Neural-network predictions for materials that may not exist (not simulated directly).

* strontium calcium oxide (SrCa$_2$O$_3$) (space group R32), vacancy-mediated O self-diffusion, ion charge: -2, path: the easiest: ML-r2SCAN on a learned potential's paths migration barrier 1.43 eV
* C$_4$H$_6$MnN$_6$O$_3$ (space group P2$_1$/c), vacancy-mediated O self-diffusion, ion charge: -2, path: the easiest: ML-r2SCAN on a learned potential's paths migration barrier 1.01 eV
* Pb$_4$NiTe$_3$O$_{12}$ (space group I4mm), interstitial Pb diffusion, ion charge: 2, path: the easiest: ML-r2SCAN on a learned potential's paths migration barrier 0.43 eV
* calcium niobium oxide (CaNb$_2$O$_6$) (space group Pbam), vacancy-mediated Ca self-diffusion, ion charge: 2, path: the easiest: ML-r2SCAN on a learned potential's paths migration barrier 2.45 eV